Estimates for ideal, clean interfaces

cubic LaH2 (110) grown on perovskite PrScO3 (100) was studied in surrogate r2SCAN+rVV10 (remark: this method failed a lab check: work of separation), where its ideal work of separation (W_sep) equals 1.32 J m⁻².

Within surrogate r2SCAN+rVV10, fcc Co (100) grown on tetragonal BiOBr (001) (remark: this method failed a lab check: work of separation) is found to have an ideal work of separation (W_sep) of 0.51 J m⁻².

Within surrogate r2SCAN+rVV10, tetragonal Ni3P (100) grown on cubic TiIr3 (100) is found to have an ideal work of separation (W_sep) of 4.44 J m⁻².

P-3m1 HfTe2(0001) on P4/mmm FePd(101) was studied in surrogate r2SCAN+rVV10, where its ideal work of separation (W_sep) equals 1.1 J m⁻².

Within surrogate r2SCAN+rVV10, F-43m AlP(100) on Ibam SiS2(010) is found to have an ideal work of separation (W_sep) of 0.38 J m⁻².

B2 TiRe (111) grown on tetragonal TiH2 (112) was studied in surrogate r2SCAN+rVV10, where its ideal work of separation (W_sep) equals 4.09 J m⁻².

Within surrogate r2SCAN+rVV10, marcasite-type NiSb2 (010) grown on hexagonal MnAs (10-11) is found to have an ideal work of separation (W_sep) of 1.3 J m⁻².

cubic CdTe (100) grown on cubic RbCaF3 (100) was studied in surrogate r2SCAN+rVV10, where its ideal work of separation (W_sep) equals 0.5 J m⁻².

Within surrogate r2SCAN+rVV10, orthorhombic Ru2Si (100) grown on trigonal SrMg2Sb2 (0001) (remark: this method failed a lab check: work of separation) is found to have an ideal work of separation (W_sep) of 2.36 J m⁻².

cubic LaPt2 (100) grown on tetragonal Ba4Sb2O (001) was studied in surrogate r2SCAN+rVV10 (remark: this method failed a lab check: work of separation), where its ideal work of separation (W_sep) equals 1.5 J m⁻².

Within surrogate r2SCAN+rVV10, hexagonal Tm (10-10) grown on orthorhombic antiperovskite Ba3GeO (010) (remark: this method failed a lab check: work of separation) is found to have an ideal work of separation (W_sep) of 1.45 J m⁻².

Within surrogate r2SCAN+rVV10, F-43m YNiSb(110) on I41/amd LuVO4(100) is found to have an ideal work of separation (W_sep) of 1.48 J m⁻².

Within surrogate r2SCAN+rVV10, rhombohedral MgPdF6 (01-12) grown on tetragonal Ba2PbO4 (110) is found to have an ideal work of separation (W_sep) of 1 J m⁻².

Within surrogate r2SCAN+rVV10, Pb(111) on Ni2Si(101) (Co2Si structure) (remark: this method has passed no lab check, and failed one on pairs that react) is found to have a separation work of 1.8 J m⁻².

tetragonal NiF2 (101) grown on grossite CaAl4O7 (100) was studied in surrogate r2SCAN+rVV10, where its ideal work of separation (W_sep) equals 1.15 J m⁻².

cubic Ir (110) grown on tetragonal Nb5Si3 (110) was studied in surrogate r2SCAN+rVV10, where its ideal work of separation (W_sep) equals 5.68 J m⁻².

rock-salt TbAs (100) grown on cubic ScAl3 (111) was studied in surrogate r2SCAN+rVV10, where its ideal work of separation (W_sep) equals 1.45 J m⁻².

the interface between Mg (0001) and WO3 (001) (monoclinic tungsten trioxide structure) was studied in surrogate r2SCAN+rVV10 (remark: this method failed a lab check: a work of adhesion's change between two substrates), where its separation work equals 1.91 J m⁻².

Within surrogate r2SCAN+rVV10, rhombohedral Ni3S2 (10-11) grown on hexagonal Ti (0001) is found to have an ideal work of separation (W_sep) of 3.76 J m⁻².

Within surrogate r2SCAN+rVV10, Fm-3m NaCl(110) on P4/nmm CaHCl(001) is found to have an ideal work of separation (W_sep) of 0.3 J m⁻².

tetragonal Hf5Te4 (100) grown on cubic BN (100) was studied in surrogate r2SCAN+rVV10 (remark: this method failed a lab check: work of separation), where its ideal work of separation (W_sep) equals 1.73 J m⁻².

Within surrogate r2SCAN+rVV10, cubic SrPd2 (100) grown on tetragonal ZrS (001) is found to have an ideal work of separation (W_sep) of 1.44 J m⁻².

cubic ScPd3 (111) grown on cubic ScPt3 (111) was studied in surrogate r2SCAN+rVV10, where its ideal work of separation (W_sep) equals 4.25 J m⁻².

Within surrogate r2SCAN+rVV10, cubic FeNi3 (110) grown on cubic CdSe (110) (remark: this method failed a lab check: work of separation) is found to have an ideal work of separation (W_sep) of 1.84 J m⁻².

Im-3m Fe(110) on Pm-3m YMg(100) was studied in surrogate r2SCAN+rVV10, where its ideal work of separation (W_sep) equals 3.12 J m⁻².

the interface between Cu3Au (111) and Hf-terminated HfB2 (0001) (aluminium diboride structure) was studied in surrogate r2SCAN+rVV10 (remark: this method has passed no lab check, and failed one on pairs that react), where its separation work equals 4.21 J m⁻².

hexagonal NbN (10-12) grown on orthorhombic Zn2SnO4 (010) [spinel (110)] was studied in surrogate r2SCAN+rVV10 (remark: this method failed a lab check: work of separation), where its ideal work of separation (W_sep) equals 4.24 J m⁻².

Within surrogate r2SCAN+rVV10, β-Mn-type Mo3Al2C (110) grown on cubic RuSi (110) (remark: this method failed a lab check: work of separation) is found to have an ideal work of separation (W_sep) of 4.44 J m⁻².

CsCl-type NdHg (100) grown on orthorhombic ScGe2 (001) was studied in surrogate r2SCAN+rVV10, where its ideal work of separation (W_sep) equals 2.26 J m⁻².

Within surrogate r2SCAN+rVV10, rock-salt PaN (100) grown on C15 YRh2 (100) is found to have an ideal work of separation (W_sep) of 3.32 J m⁻².

Within surrogate r2SCAN+rVV10, antifluorite Ir2P (100) grown on cubic SrPd2 (111) is found to have an ideal work of separation (W_sep) of 2.89 J m⁻².

tetragonal BaNb4O6 (100) grown on cubic MgAu (100) was studied in surrogate r2SCAN+rVV10, where its ideal work of separation (W_sep) equals 1.96 J m⁻².